Machine-learning estimates, not calculations

* Pm-3m NbIr3(100)/Fm-3m Fe3Al(100) interface: estimated r²SCAN+rVV10 interfacial work of separation 6.18 J m-2
* Fm-3m ThGe(100) on Im-3 IrAs3(100): estimated r²SCAN+rVV10 (remark: this method failed a lab check: work of separation) interfacial work of separation 1.93 J m-2
* Pm-3m YPd3(100)/Fddd Ag2SO4(001) interface: estimated r²SCAN+rVV10 (remark: this method failed a lab check: work of separation) interfacial work of separation 2.2 J m-2
* P63/mmc WB2(10-12)/P63mc AlN(10-10) interface: estimated r²SCAN+rVV10 (remark: this method failed a lab check: work of separation) interfacial work of separation 2.07 J m-2
* Pnnm CrB4(101)/P-6m2 ZrTe(10-10) interface: estimated r²SCAN+rVV10 interfacial work of separation 1.29 J m-2
* I4/mmm Pa(101)/P6/mmm YCu5(10-10) interface: estimated r²SCAN+rVV10 interfacial work of separation 3.68 J m-2
* Fm-3m Pd(111) on P21/m MoTe2(001): estimated r²SCAN+rVV10 interfacial work of separation 1.73 J m-2
* P-3m1 CaCd2Sb2(0001)/P-3m1 Pr2O3(0001) interface: estimated r²SCAN+rVV10 interfacial work of separation 0.88 J m-2
* Sn(100) on YTaO4(010) (M′-fergusonite structure): estimated r²SCAN+rVV10 (remark: this method failed a lab check: a work of adhesion's change between two substrates) interfacial work of separation 0.44 J m-2
* Fm-3m YB12(100)/I41md NbAs(001) interface: estimated r²SCAN+rVV10 interfacial work of separation 4.24 J m-2
* P63/mmc Co(10-11)/Pnma InSbS3(001) interface: estimated r²SCAN+rVV10 (remark: this method failed a lab check: work of separation) interfacial work of separation 2.21 J m-2
* La(001) on Pd-ended PdCoO2(0001) (delafossite structure): estimated r²SCAN+rVV10 (remark: this method has passed no lab check, and failed one on pairs that react) interfacial work of separation 4.42 J m-2
* Pnma Nb2C(011)/Im-3m Fe(100) interface: estimated r²SCAN+rVV10 interfacial work of separation 3.56 J m-2
* P63/mmc Zr(0001)/C2/c Ta2O5(100) interface: estimated r²SCAN+rVV10 (remark: this method failed a lab check: work of separation) interfacial work of separation 3.15 J m-2
* P63/mmc VP(10-10)/Pm-3m TiTc(110) interface: estimated r²SCAN+rVV10 interfacial work of separation 4.04 J m-2
* Cmce Ga(001)/Fm-3m ZrN(100) interface: estimated r²SCAN+rVV10 interfacial work of separation 1.63 J m-2